Task: estimate the ML-r2SCAN+rVV10 result for CaMg2Bi2(0001)/BaMg2Bi2(0001) (remark: this method failed a lab check).
Answer: work of separation 1.06 J/m²